Machine-learning estimates, not calculations

ML-estimated DFT-HSE06 predicts that a Ni–Ta defect pair (Ni_i–Ta_Hf) in baddeleyite-type HfO2 has a pair binding energy (neutral pair from neutral constituents, positive = bound) of 0.41 eV.
surrogate DFT-HSE06 predicts that a P–Hf defect pair (P_O–Hf_Al) in alpha-Al2O3 [R-3c] has a pair binding energy (Hf_Al⁻¹ + P_O⁻¹ -> (Hf_Al-P_O)⁻², positive = bound) of 0.53 eV.
surrogate DFT-HSE06 gives a Zn–O defect pair (Zn_Si–O_Si) in Si a pair binding energy (O_Si⁰ + Zn_Si⁻¹ -> (O_Si-Zn_Si)⁻¹, positive = bound) of 2.27 eV.
ML-predicted DFT-HSE06 gives a B–Au defect pair (B_C–Au_C) in 4H-SiC [P6_3mc] a pair binding energy (Au_C⁺² + B_C⁰ -> (Au_C-B_C)⁺², positive = bound) of 1.1 eV.
ML-estimated DFT-HSE06 predicts that As on N's site next to Si on Al's site in wurtzite AlN [P63mc] has a pair binding energy (Fermi level at the conduction band minimum, positive = bound) of 1.28 eV.
ML-estimated DFT-HSE06 gives S on N's site next to interstitial Mn in wurtzite GaN [P63mc] a pair binding energy (S_N⁺¹ + Mn_i⁰ -> (S_N-Mn_i)⁺¹, positive = bound) of -0.11 eV.